Surrogate-model predictions

Y2C(0001) (R-3m) on Cd(10-10) (P63/mmc) by surrogate r2SCAN+rVV10 => work of separation per unit area 2.1 J/m²
Co(0001) in contact with Ta2O5(110) by surrogate r2SCAN+rVV10 (remark: this method failed a lab check: a work of adhesion's change between two substrates) => interface separation energy 1.2 J/m²
AlInP2(100) (P-4m2) [zincblende (110)] on BaPdS2(010) (Cmcm) by surrogate r2SCAN+rVV10 => work of separation per unit area 0.7 J/m²
SiS2(110) (Ibam) on NaN3(01-12) (R-3m) by surrogate r2SCAN+rVV10 => work of separation per unit area 0.2 J/m²
PrMg2(110) (Fd-3m) on Ba2CaWO6(112) (I4/m) by surrogate r2SCAN+rVV10 (remark: this method failed a lab check: work of separation) => work of separation per unit area 2.1 J/m²
I41md TaAs(103) on P2/c ZnWO4(010) by surrogate r2SCAN+rVV10 (remark: this method failed a lab check: work of separation) => work of separation per unit area 0.6 J/m²
NbGe2(10-10) (P6222) on ScNi2(110) (Fd-3m) by surrogate r2SCAN+rVV10 => work of separation per unit area 4.1 J/m²
C2/m MgMoO4(110) on P42/mnm GeO2(101) by surrogate r2SCAN+rVV10 => work of separation per unit area 1.1 J/m²